WIrMo2Ti3 in R-3m by ML-DFT-PBEsol => ΔEf -0.39 eV per atom
K2CeUN4 in P2/m by ML-DFT (r2SCAN) => lattice contribution to the thermal conductivity at 300 K (directional average, single isotope per element, r2SCAN + BTE) 5.8 W/mK
Ta3N5 (110)/LaSF (001) heterointerface by ML-r2SCAN+rVV10 with HSE06 band edges => VBM of Ta3N5 relative to LaSF 0.69 eV
Pb3TiO8 in P1, Pb interstitial (Pb_i) by ML-DD-RSH-CAM (remark: further charges may be stable) => (+1/0) charge transition level above the VBM 2.17 eV
K2TlCeBr6 in P21/c by ML-hybrid DFT (HSE06) => estimated band gap 4.34 eV
EuTiO3Br in C2/m by ML-DFT (r2SCAN) => compression modulus 76 GPa
Hg8Al6Ti12Ta26Np3 in P4/m by ML-DFT (r2SCAN) => rigidity modulus 56 GPa
P63mc ZnO(10-10) on F-43m GaP(110) by ML-r2SCAN+rVV10 with HSE06 band edges => VBM of ZnO relative to GaP -1.71 eV
Cr2O3 (01-12)/MgS (100) heterointerface by ML-r2SCAN+rVV10 with HSE06 band edges => VBM of Cr2O3 relative to MgS -0.79 eV
Au11ScSb11O33(BO3) in P1 by ML-hybrid DFT (HSE06) => ΔEf -0.95 eV per atom
Zr2SiC in P63/mmc, (10-13)-oriented surface by ML-r2SCAN+rVV10 => WF 3.54 eV
MnSe2O8 in R3 by ML-r2SCAN+U => average electron effective mass 6.8 m_e
Sn4TlNi6 in P-6m2 by ML-DFT (r2SCAN) => compression modulus 126 GPa
Np2Mg2O5 in Cmmm by ML-DFT (r2SCAN) => ΔEf -3.17 eV per atom
Rb2SiAs2 in Ibam by ML-r2SCAN+rVV10 => estimated band gap 1.31 eV
interface of InxGa1−xAs (x = 0.9375) with In0.875Ga0.125As0.8125Sb0.1875, pseudomorphic on InAs(001) by ML-HSE06 + spin-orbit coupling (remark: this method failed a lab check) => VBM of In0.9375Ga0.0625As relative to In0.875Ga0.125As0.8125Sb0.1875 -0.18 eV
InMgKCl6 in P-1, T/K = 300 by ML-r2SCAN+rVV10 => lattice thermal conductivity without isotope scattering 0.91 W/mK
Cu2GeAl in Fm-3m, (331)-oriented surface by ML-DFT (r2SCAN) => specific surface energy 0.61 J/m^2
CsPuO5C in P63/mmc by ML-r2SCAN+U => compression modulus 38.0 GPa
amorphous Zr66Cr34 oxide by ML-r2SCAN+rVV10 (remark: a learned potential made the glass) => density ρ 5.14 g/cm3
V3Mg4LiO12 in I-42d, (103)-oriented surface by ML-r2SCAN+rVV10 => VBM depth below vacuum 6.98 eV
non-crystalline In31.2Ga6.9Zn2.4O59.5 by ML-DFT (r2SCAN) (remark: a learned potential made the glass) => static dielectric constant ε0 15.4
S in Pt at 600 K by ML-DFT (r2SCAN) => grain boundary segregation free energy -1.21 eV
Zr8Tl4B9As3 in P-3m1 by ML-DFT (r2SCAN) => room-temperature resistivity 29.4 μΩ-cm